Machine-learning estimates, not calculations

{"formula": "Ga2O3", "case": "+5 state of the interstitial N atom, β-phase", "xc": "ML-predicted HSE06", "kinetic barrier to long-range diffusion [eV]": 1.66}
{"formula": "monoclinic ZrO2", "case": "interstitial Ru with charge +2", "xc": "estimated r2SCAN", "energy barrier for diffusion (excluding formation) [eV]": 3.4}
{"formula": "AlN", "sg": "P63mc", "case": "Ag interstitial with charge +2, wurtzite", "xc": "ML-r2SCAN", "migration energy [eV]": 1.04}
{"formula": "ZnSe", "case": "Ti atom at an interstitial site in charge state +2, zinc-blende", "xc": "surrogate HSE06", "migration barrier [eV]": 1.28}
{"formula": "GaP", "sg": "F-43m", "case": "Y_Ga with a neighbouring V_Ga, q = -3, zinc-blende", "xc": "ML-HSE06", "kinetic barrier to long-range diffusion [eV]": 2.4}
{"formula": "Ge", "sg": "Fd-3m", "case": "-1 state of Sb(Ge) diffusing via V(Ge), diamond-cubic", "xc": "ML-predicted r2SCAN", "kinetic barrier to long-range diffusion [eV]": 1}
{"formula": "Si2N2O", "sg": "Cmc21", "case": "Ti_int carrying total charge +3, orthorhombic", "xc": "ML-predicted HSE06", "activation energy for migration [eV]": 0.96}
{"formula": "GeO2", "sg": "P3121", "case": "interstitial Mn [+3], α-quartz", "xc": "ML-predicted r2SCAN", "hopping barrier for long-range diffusion [eV]": 0.41}
{"formula": "Si", "sg": "Fd-3m", "case": "vanadium migration by the vacancy mechanism, diamond-cubic, on Si's site, paired with a vacancy of Si, charge +1", "xc": "ML-predicted r²SCAN", "migration barrier [eV]": 1.65}
{"formula": "Al2O3", "sg": "C2/m", "case": "vacancy-mediated S_O (V_O partner), q = -2, θ-phase", "xc": "ML-predicted r2SCAN", "migration barrier [eV]": 4.5}
{"formula": "Si3N4", "sg": "P63/m", "case": "interstitial Ta diffusion, β-phase, charge +3", "xc": "estimated r2SCAN", "kinetic barrier to long-range diffusion [eV]": 0.99}
{"formula": "YF3", "sg": "Pnma", "case": "mobile interstitial Co with charge +1, orthorhombic", "xc": "estimated r2SCAN", "rate-limiting migration barrier [eV]": 1.39}
{"formula": "BeO", "sg": "P63mc", "case": "vacancy-assisted Ge on Be sites (with V_Be) [-2], wurtzite", "xc": "ML-predicted r2SCAN", "migration barrier [eV]": 2.24}
{"formula": "BAs", "sg": "F-43m", "case": "Pt atom at an interstitial site in the 0 charge state, zinc-blende", "xc": "ML-predicted HSE06", "migration enthalpy [eV]": 1.29}
{"formula": "InP", "case": "+6 state of the interstitial W atom, zinc-blende", "xc": "ML-estimated r2SCAN", "migration barrier [eV]": 2.67}
{"formula": "SiC", "sg": "P63mc", "case": "interstitial Mg diffusion, 4H, charge +2", "xc": "ML-HSE06", "migration enthalpy [eV]": 2.48}
{"formula": "Mo", "sg": "Im-3m", "case": "Be migration by the vacancy mechanism, bcc, on Mo's site, paired with a vacancy of Mo", "xc": "estimated r2SCAN", "activation energy for migration [eV]": 1.3}
{"formula": "In2O3", "sg": "Ia-3", "case": "interstitial Ni atoms, q = +1, bixbyite", "xc": "ML-predicted r2SCAN", "kinetic barrier to long-range diffusion [eV]": 0.75}
{"formula": "rhombohedral LaAlO3", "case": "interstitial Cr atoms [+3]", "xc": "ML-predicted r2SCAN", "kinetic barrier to long-range diffusion [eV]": 1.91}
{"formula": "YOF", "sg": "R-3m", "case": "N on interstitial sites [+3], rhombohedral", "xc": "estimated r2SCAN", "hopping barrier for long-range diffusion [eV]": 1.16}
{"formula": "Rh", "sg": "Fm-3m", "case": "He in interstitial configuration, fcc", "xc": "ML-predicted r2SCAN", "activation energy for migration [eV]": 0.32}
{"formula": "TiC", "case": "In_C–V_C pair, rock-salt", "xc": "estimated r2SCAN", "migration enthalpy [eV]": 5.77}
{"formula": "MoS2", "case": "+3 state of Al_i, bulk 2H", "xc": "estimated r2SCAN", "hopping barrier for long-range diffusion [eV]": 1.17}
{"formula": "HfZrO4", "sg": "Pc", "case": "Mn migration by the interstitial mechanism, ordered ferroelectric, charge 0", "xc": "ML-HSE06", "migration enthalpy [eV]": 1.88}
{"formula": "Y2O3", "sg": "Ia-3", "case": "Te on the O site paired with a O vacancy carrying total charge 0, bixbyite", "xc": "surrogate HSE06", "activation energy for migration [eV]": 3.23}
{"formula": "ZnTe", "case": "Ag interstitial [+2], zinc-blende", "xc": "estimated r2SCAN", "kinetic barrier to long-range diffusion [eV]": 0.47}
{"formula": "CaF2", "sg": "Fm-3m", "case": "vacancy-mediated Cl diffusion, fluorite-type, on F's site, paired with a vacancy of F, charge +1", "xc": "ML-predicted r2SCAN", "diffusion barrier [eV]": 1.78}
{"formula": "rock-salt tantalum carbide", "case": "vanadium–vacancy pair moving on the C sublattice", "xc": "ML-predicted DFT-r2SCAN", "migration barrier [eV]": 4.22}
{"formula": "SnO2", "sg": "P42/mnm", "case": "C in interstitial configuration, q = 0, rutile", "xc": "ML-predicted HSE06", "hopping barrier for long-range diffusion [eV]": 1.71}
{"formula": "ZnS", "case": "interstitial La in the +3 charge state, zinc-blende", "xc": "estimated r2SCAN", "rate-limiting migration barrier [eV]": 1.47}
{"formula": "GaAs", "sg": "F-43m", "case": "Lu on interstitial sites in charge state +3, zinc-blende", "xc": "surrogate HSE06", "rate-limiting migration barrier [eV]": 1.68}
{"formula": "Y3Al5O12", "case": "mobile interstitial Ta carrying total charge +3, garnet", "xc": "ML-estimated r2SCAN", "rate-limiting migration barrier [eV]": 1.5}